Rough figures, taken from calculations and perturbed at random

We ran approximate HSE06 on In on Hf's site next to Sr on Hf's site in monoclinic HfO2 (remark: the host may rearrange around In_Hf–Sr_Hf(0); the host may rearrange around In_Hf–Sr_Hf(-1)) and found that its transition level above valence band (0/-1) is 1.14 eV. When silicon substituting for nitrogen beside germanium at a silicon site in β-Si3N4 is calculated with approximate HSE06 (remark: Ge_Si–Si_N(+1) can rearrange into a lower defect; the host may rearrange around Ge_Si–Si_N(+1); Ge_Si–Si_N can rearrange into a lower defect), the transition level for +1/-1 relative to the VBM is 2.2 eV. We ran approximate HSE06 on a Sn atom occupying a Si site paired with a C_i interstitial in silicon and found that its transition level above valence band (+1/0) is 0.91 eV. When a complex of a single O vacancy and substitutional Mg on the Sc site at nearest-neighbour separation in bixbyite Sc2O3 is calculated with approximate HSE06, the ε(+1/0) − E_V is 4.28 eV.